A machine-learned model estimated all of the following values to approximate the stated functional; they are not calculations or measurements. Some random noise has been added.

The estimated r2SCAN meta-GGA prediction for the interface segregation energy (referenced to the dopant inside the semiconductor, negative if the best interface site attracts it) of an interface between amorphous Al0.6Hf0.4O1.7 and SiGe(100) containing an extra niobium atom between lattice sites (remark: an idealized interface; a learned potential made the glass) is -0.6 eV.
Note on Se on O's site next to interstitial Zr in hexagonal La2O3 (P-3m1): E_bind (neutral pair from neutral constituents, positive if bound) with estimated HSE06 hybrid DFT is 0.2 eV.
According to estimated r2SCAN meta-GGA, the segregation energy per dopant atom for sulfur at a site normally held by Si in the interfacial region of BaGe6/Si(110) (remark: an idealized interface) equals -1.6 eV.
For a tellurium–antimony defect pair (Te_O–Sb_Mg) in MgO (Fm-3m), we find the estimated HSE06 hybrid DFT binding energy (positive if they attract) (between neutral defects) to be 0.1 eV.
The estimated r2SCAN meta-GGA value of the bulk-to-interface transfer energy (dopant energy at the best interface site minus that in the semiconductor) for interstitial oxygen at the amorphous Hf0.5Zr0.5O1.45N0.36/Si(100) interface (remark: an idealized interface; a learned potential made the glass) is about -1.51 eV.
Density functional theory with estimated HSE06 hybrid DFT puts the interstitial trapping energy (energy before capture minus energy after, neutral charge states throughout) for a monovacancy with three Be substituted in its first shell in elemental silicon after capturing one aluminum atom in an interstitial position at 3.4 eV.
In this work, the Eb for neutral pair from neutral constituents (positive = bound) for a complex of lithium at the zirconium position and an interstitial gold atom (Li_{Zr}–Au_{i}) in monoclinic zirconium(IV) oxide (#14) at the estimated HSE06 hybrid DFT level is 3.8 eV.
For fluorine at an interstitial site at the interface between amorphous Sc0.9Si0.1O1.55 and Ge(100) (remark: an idealized interface; a learned potential made the glass), the estimated r2SCAN meta-GGA bulk-to-interface transfer energy (dopant energy at the best interface site minus that in the semiconductor) is -1.7 eV.
Within estimated r2SCAN meta-GGA, the relaxed interfacial work of separation for Rh(111) deposited over sulfur at an areal density of 8.7 nm^-2 on K2NiF4-type Sr2TiO4(001) (remark: not checked against measurements) comes to 0.36 J/m².
Estimated HSE06 hybrid DFT puts the E$_{bind}$ (neutral defects, energy cost of separating the pair) for H on O's site next to interstitial Ni in cubic Sc2O3 (Ia-3) at 3.14 eV.
Evaluating the interface segregation energy (lowest-energy interface site minus semiconductor bulk site) for a substitutional carbon atom at the interface of Si(100) with an overlayer of K (remark: an idealized interface) with estimated r2SCAN meta-GGA gives -0.4 eV.
The estimated r2SCAN meta-GGA number for the impurity-modified work of separation of the Na(110)/B-terminated rhombohedral MoB2-type MoB2(0001) boundary decorated with a sheet density of 9.9e14 boron atoms per cm² (remark: not checked against measurements) is 1.3 J/m².
Note on Zr2Si on Si(111) with an extra scandium atom between lattice sites at the interface (remark: an idealized interface): segregation energy per dopant atom with estimated r2SCAN meta-GGA is -2.11 eV.
Within estimated HSE06 hybrid DFT, the pair binding energy (neutral charge states, negative if unbound) for the centre in MoTe2 monolayer resulting from the capture of the boron adatom by the V_Mo defect comes to about 1.2 eV.
When an interface holding manganese at an areal density of 9.2 nm^-2 between V(110) and lithium niobate-type LiTaO3(10-10) (remark: this method failed a lab check: a work of adhesion's change between two substrates) is treated with estimated r2SCAN+rVV10, the work of separation is 1.9 J/m².
For a system consisting of Ca on Ge's site next to Zn on Ge's site in diamond-cubic Ge (Fd-3m), the estimated HSE06 hybrid DFT binding energy (positive if they attract) (between neutral defects) is about 1.18 eV.
Turning to the Cl$_\text{O}$-Fe$_\text{i}$ complex in baddeleyite (zirconium(IV) oxide), the estimated HSE06 hybrid DFT binding energy (positive if they attract) (between neutral defects) amounts to about 0.2 eV.
